compound, space group, functional, estimated E_gap [eV]
Cu6YO8Cl, "C2/m, #12", ML-HSE06, 0.05
K2HgCl4·H2O, "Pbam, #55", ML-HSE06, 4.00
Li2SnRhPbCl9, I-42d, ML-DD-RSH-CAM with spin-orbit coupling, 4.00
Hg2Ga4GeSnP8, "Pm, #6", ML-DD-RSH-CAM with spin-orbit coupling, 1.42
gallium hafnium nitride GaHfN, "Cccm, #66", ML-HSE06, 0.00
strontium niobium oxide SrNbO4, "P-1, #2", ML-HSE06, 4.88
AlAsSe3, "C2/m, #12", an ML model of an optimally tuned hybrid with spin-orbit coupling, 2.02
RbAg15Ga16Se24S8, P1, ML-HSE06, 1.64
barium zinc bismuth sulfide Ba2ZnBiS5, "Cmc21, #36", ML-HSE06, 0.00
CsSbTeS, P-1, ML-HSE06, 1.84
CuTlK6N6F6, "P-1, #2", ML-HSE06, 2.43
barium molybdenum oxide BaMoO4, "C2/c, #15", ML-DD-RSH-CAM with spin-orbit coupling, 7.11
Zr12LuC8O8, "P2/c, #13", ML-HSE06, 0.00
K4GeSe4, "P-421c, #114", ML-HSE06, 2.90
BiNOF6, "P-1, #2", ML-HSE06, 4.97
Cs2Pb2S3, I213, ML-HSE06, 2.10